Estimates for ideal, clean interfaces

| Crystal | Method | Interface separation energy [J m⁻²] |
|---|---|---|
| P-3m1 CaMg<sub>2</sub>N<sub>2</sub>(0001) on R-3m Sr<sub>2</sub>NI(11-20) | ML-estimated r2SCAN+rVV10 | 0.55 |
| P63/mmc Be(0001) on R-3m Ti5Al2C3(0001) | ML-estimated r2SCAN+rVV10 | 4.35 |